Estimated by a model fitted to DFT

Q: What does ML-predicted r2SCAN+rVV10 give for Cu2GeS3 (010) with a RuTe2 (110) overlayer?
A: The work of separation W_sep is 0.93 J/m^2.

Q: What does ML-predicted r2SCAN+rVV10 give for BaAg5 (10-10) with a Sn (100) overlayer?
A: The work of separation W_sep is 1.33 J/m^2.

Task: estimate the ML-predicted r2SCAN+rVV10 result for monoclinic MoO2 (010) with a WC (11-20) overlayer.
Answer: work of separation W_sep 2.55 J/m^2

Task: estimate the ML-predicted r2SCAN+rVV10 result for the GeO2 (0001) (quartz structure)/Be (0001) interface (remark: this method failed a lab check: a work of adhesion's change between two substrates).
Answer: work of separation W_sep 0.3 J/m^2

Task: estimate the ML-predicted r2SCAN+rVV10 result for SrCl2 (110) with an YB2 (11-20) overlayer (remark: this method failed a lab check: work of separation).
Answer: work of separation W_sep 0.8 J/m^2

Task: estimate the ML-predicted r2SCAN+rVV10 result for NdS2 (010) with a ZrSi2 (010) overlayer (remark: this method failed a lab check: work of separation).
Answer: work of separation W_sep 2.11 J/m^2

Task: estimate the ML-predicted r2SCAN+rVV10 result for WC (10-10) with a Pd3Sn (110) overlayer.
Answer: work of separation W_sep 3.62 J/m^2

Q: What does ML-predicted r2SCAN+rVV10 give for BaSnO3 (100) with a LaTe (100) overlayer (remark: this method failed a lab check: work of separation)?
A: The work of separation W_sep is 2.44 J/m^2.

Task: estimate the ML-predicted r2SCAN+rVV10 result for OsAl2 (001) with a Pm (0001) overlayer (remark: this method failed a lab check: work of separation).
Answer: work of separation W_sep 2.98 J/m^2

Task: estimate the ML-predicted r2SCAN+rVV10 result for AgAlSe2 (110) with a Li2S (111) overlayer.
Answer: work of separation W_sep 0.32 J/m^2

Task: estimate the ML-predicted r2SCAN+rVV10 result for La2O2S (01-11) with an Al (100) overlayer (remark: this method failed a lab check: work of separation).
Answer: work of separation W_sep 0.89 J/m^2

Q: What does ML-predicted r2SCAN+rVV10 give for P6/mmm LaGa2(0001) on I4/mmm TiGa3(001)?
A: The work of separation W_sep is 2.49 J/m^2.

Task: estimate the ML-predicted r2SCAN+rVV10 result for Zn(0001) on SnO2-ended BaSnO3(001) (cubic perovskite structure) (remark: this method failed a lab check: a work of adhesion's change between two substrates).
Answer: work of separation W_sep 1.12 J/m^2

Q: What does ML-predicted r2SCAN+rVV10 give for I4/mmm TiAl3(001) on P4/mmm MnPt(001)?
A: The work of separation W_sep is 4.64 J/m^2.

Task: estimate the ML-predicted r2SCAN+rVV10 result for the CeO2 (111) (fluorite structure)/TiAl (101) interface (remark: this method failed a lab check: a work of adhesion's change between two substrates).
Answer: work of separation W_sep 2.75 J/m^2

Task: estimate the ML-predicted r2SCAN+rVV10 result for P63/mmc Tc(10-10) on P63/mmc Ti(10-11).
Answer: work of separation W_sep 5.3 J/m^2

Q: What does ML-predicted r2SCAN+rVV10 give for Im-3m V(111) on R-3m GaGeTe(0001) (remark: this method failed a lab check: work of separation)?
A: The work of separation W_sep is 1.81 J/m^2.

Task: estimate the ML-predicted r2SCAN+rVV10 result for cubic PbTiO3 (100) with a NaInS2 (10-14) overlayer.
Answer: work of separation W_sep 1.21 J/m^2

Task: estimate the ML-predicted r2SCAN+rVV10 result for Sr (10-10) with a V (111) overlayer.
Answer: work of separation W_sep 2.08 J/m^2

Q: What does ML-predicted r2SCAN+rVV10 give for IrO2 (100) with a Th (111) overlayer?
A: The work of separation W_sep is 5.59 J/m^2.

Q: What does ML-predicted r2SCAN+rVV10 give for Pm-3m VTc(100) on I-42d AgAlSe2(101) (remark: this method failed a lab check: work of separation)?
A: The work of separation W_sep is 2.5 J/m^2.

Task: estimate the ML-predicted r2SCAN+rVV10 result for Bi2TeO5 (100) with an InGaO3 (0001) overlayer.
Answer: work of separation W_sep 0.64 J/m^2

Q: What does ML-predicted r2SCAN+rVV10 give for Cmcm ZrSi2(001) on P42/nmc HfO2(100) (remark: this method failed a lab check: work of separation)?
A: The work of separation W_sep is 1.31 J/m^2.

Task: estimate the ML-predicted r2SCAN+rVV10 result for Ba2ZnAs2 (010) with a CsS (011) overlayer.
Answer: work of separation W_sep 0.37 J/m^2